Output of a DFT surrogate for materials that may not exist (not simulated directly)

MnRh2Sn2Zn2 (R3m, No. 160)
functional: ML-r²SCAN
atomisation energy per atom: 3.69 eV/atom

Ca4MgPd2Pt (P-1, No. 2)
functional: ML-r²SCAN
imaginary relative permittivity (2nk) at 633 nm: 9.9

B2Hg3O6 (R-3c, No. 167), at 300 kelvin
functional: ML-r²SCAN
κ_L: 1.92 W/(m·K)

K2Se4SiZn (Fddd, No. 70), at 300 kelvin
functional: ML-r2SCAN+rVV10
c-axis phonon thermal conductivity k_ph: 0.47 W/(m·K)